Machine-learning estimates, not calculations

- P6/mmm LaCu2(10-11) on P63/mmc Hf(10-11): ML-predicted r2SCAN+rVV10 work of separation 2.89 J/m²
- cubic La(100)/In(001) junction: ML-predicted r2SCAN+rVV10 work of separation 1.99 J/m²
- Pmmn Ag3Sn(021) on Pnma CuSbS2(001): ML-predicted r2SCAN+rVV10 (remark: this method failed a lab check: work of separation) work of separation 0.71 J/m²
- CoSi(111)/YB<sub>12</sub>(111) junction: ML-predicted r2SCAN+rVV10 work of separation 4.46 J/m²
- Ti<sub>3</sub>AlN(100)/ZrSiS(001) junction: ML-predicted r2SCAN+rVV10 work of separation 2.04 J/m²
- PtSb(10-10)/Cu(100) junction: ML-predicted r2SCAN+rVV10 work of separation 1.97 J/m²
- Mg(0001) on a ReB<sub>2</sub>(11−20) substrate: ML-predicted r2SCAN+rVV10 (remark: this method has passed no lab check, and failed one on pairs that react) work of separation 2.97 J/m²
- Mo(110) on a ReO<sub>3</sub>(110) substrate: ML-predicted r2SCAN+rVV10 (remark: this method has passed no lab check, and failed one on pairs that react) work of separation 2.47 J/m²
- CuGaSe<sub>2</sub>(101)/BeSiN<sub>2</sub>(010) junction: ML-predicted r2SCAN+rVV10 work of separation 1.09 J/m²
- Fd-3m SrPd2(110) on P6/mmm ZrB2(10-11): ML-predicted r2SCAN+rVV10 work of separation 2.83 J/m²
- Sr(0001)/Ni(111) junction: ML-predicted r2SCAN+rVV10 work of separation 2.47 J/m²
- P6/mmm ZrB2(0001) on Fm-3m Rb2Se(111): ML-predicted r2SCAN+rVV10 (remark: this method failed a lab check: work of separation) work of separation 0.43 J/m²